ML estimates for possibly hypothetical materials:

ML-DFT (r2SCAN) run on SnSc4Sb5 (P4/mmm, no. 123) finished: plasma frequency ωp = 3.71 eV